Approximate values from a learned model (not simulated directly).

According to ML-r2SCAN+rVV10, antifluorite Rh2P(111) with a cubic ZnS(111)A overlayer (remark: this method failed a lab check) has a work of separation of 1.5 J m-2.